A fitted model's guesses for real and hypothetical materials:

compound, space group, case, functional, remark, trap level E_t − E_v (0/+) [eV]
monoclinic Sr6Y2Ga4O15, "C2, No. 5", Si on the Ga site, ML-r2SCAN with HSE06 band edges, further charges may be stable, 5.00
orthorhombic inverse perovskite Ca3SiO, "Pnma, No. 62", interstitial H atom, ML-HSE, further charges may be stable, 0.57
Mn6Sn2Ge2TeSe3, C2/c, interstitial Mn, ML-HSE, further charges may be stable, 0.83
cubic NaHoSe2, "Fd-3m, No. 227", Sr on the Se site, ML-HSE, further charges may be stable; 4f levels left out, 2.37
cubic Cd3BeSe4, "P-43m, No. 215", Se on the Be site, ML-r2SCAN+rVV10 with HSE06 band edges, further charges may be stable, 0.58
orthorhombic Tl2GeTe3, "Pnma, No. 62", Te monovacancy, ML-r2SCAN+rVV10 with HSE06 band edges, further charges may be stable, 0.20
orthorhombic V2O5, "Pmmn, No. 59", P on the vanadium site, ML-r2SCAN+rVV10 with HSE06 band edges, further charges may be stable, 1.42
triclinic Li4MoS5, "P-1, No. 2", native Li interstitial, ML-r2SCAN with HSE06 band edges, further charges may be stable, 1.19
LiInMo3O8, P3m1, Ni on Mo's site, ML-HSE, further charges may be stable, 0.74
monoclinic AgInTeSe, "Cc, No. 9", F on the Se site, ML-HSE, further charges may be stable, 0.93
orthorhombic LaS2, "Pnma, No. 62", As on the S site, ML-HSE, further charges may be stable, 0.29
orthorhombic ZnBe2Se2Te, "Cmc2_1, No. 36", interstitial H atom, ML-HSE, further charges may be stable, 1.12
orthorhombic Cu2CdSiTe2S2, "Fmm2, No. 42", Tb on the Cd site, ML-r2SCAN with HSE06 band edges, further charges may be stable; 4f levels left out, 1.13
rhombohedral ZnTiO3, "R3c, No. 161", F on the O site, ML-r2SCAN with HSE06 band edges, further charges may be stable, 3.78
orthorhombic MgGa2GeP4, "Pmn2_1, No. 31", Ge on the Ga site, ML-DD-RSH-CAM, further charges may be stable, 2.09
trigonal La2O2Se, "P-3m1, No. 164", W on the La site, ML-HSE, further charges may be stable, 2.39
In3GaO6, Ia-3, Sn on In's site, ML-DD-RSH-CAM, further charges may be stable, 3.83
hexagonal Si3N4, "P6_3/m, No. 176", S on the N site, ML-HSE, further charges may be stable, 4.18
chalcopyrite AgInTe2, -, interstitial H atom, ML-DD-RSH-CAM, further charges may be stable, 1.06
trigonal Bi10Te3O24, "P3, No. 143", O monovacancy, ML-r2SCAN with HSE06 band edges, further charges may be stable, 1.92
tetragonal Mg2TiO4, -, Ti monovacancy, ML-HSE, further charges may be stable, 1.45
hexagonal ordered W0.5Mo0.5S2, "P-6m2, No. 187", Si on the S site, ML-HSE, further charges may be stable, 0.09
monoclinic CaSiN2, "P2_1/c, No. 14", N monovacancy, ML-r2SCAN with HSE06 band edges, further charges may be stable, 3.15
tetragonal TbSF, "P4/nmm, No. 129", Zr on the Tb site, ML-r2SCAN with HSE06 band edges, further charges may be stable; 4f levels left out, 2.01